Machine-learning estimates, not calculations

Formula & System & Method & Remark & E(2+/+) - E$_{VBM}$ [eV] \\
\hline
2H-aluminium nitride & $\mathrm{Sc_{Al}}$–$\mathrm{Re_{Al}}$ & ML-estimated HSE & shallow levels aren't counted & 2.12 \\